Estimated by a model fitted to DFT

HfO2 (Pca21), Lu on the Hf site next to Te on the O site
functional: surrogate HSE06
binding energy of the complex (positive means attraction) for Lu_Hf⁺ + Te_O⁶⁺ → (Lu_Hf–Te_O)⁷⁺: 1.72 eV

cubic Sc2O3 (Ia-3), Hf on the Sc site next to Zr on the Sc site
functional: ML-predicted HSE06
remark: shallow levels aren't counted
E(0/−) - E_VBM: 5.37 eV